At the ML-r2SCAN with hybrid band edges level, 4H-SiC with an amorphous AlNbO₄ overlayer (remark: a learned potential made the glass; this method failed a lab check) shows an electron barrier of 0.04 eV.

According to ML-r2SCAN+U, the (111) surface of Gd2V8CuO14F18 [C2/m] (from the bulk band edges) has an ionization potential of 6.87 eV.

According to ML-r²SCAN, Dy3 Ni1 Si2 [Pnma] has a resistivity at 300 K of 135 μΩ cm.

According to ML-r²SCAN, Cu16 Ni1 Rh7 [I4/mmm] has a formation energy of 0.04 eV per atom.

According to an ML model of a learned potential, amorphous Ge₄₂Si₂₈Se₂₃S₇ (at.%) has a density of 4.04 g/cm³.

At the ML-r²SCAN level, Ra2SrIrO6 [Fm-3m] shows a hole mass of 2.88 m_e.

At the ML-r²SCAN level, Ba4 K1 O12 Sb3 [Im3̄m] shows a hole mass of 2.70 m_e.

According to ML-r2SCAN+rVV10, a neutral vacancy on the vanadium sublattice in Mo1 Se3 Te1 V1 [P3m1] (vanadium chemical potential at its upper limit) has a formation energy of 4.33 eV.

At the ML-r²SCAN level, an amorphous SiO₂/HfO₂ stack with an oxide layer whose cations are 75% strontium and 25% silver (remark: a learned potential made the glass; this method failed a lab check; the HfO2 is largely crystalline) shows a threshold shift of -1.247 V.

At the ML-r²SCAN level, F1 O1 Sn2 Zr3 [P2/m] shows a shear modulus of 43.0 GPa.

At the ML-r2SCAN+rVV10 level, Bi1 Li2 Lu1 Te4 [P2/m] shows a bulk modulus of 37.0 GPa.

At the ML-r²SCAN level, the Bi3 Pt11 Tc3 (100) surface [Pn3̄] shows a work function of 4.49 eV.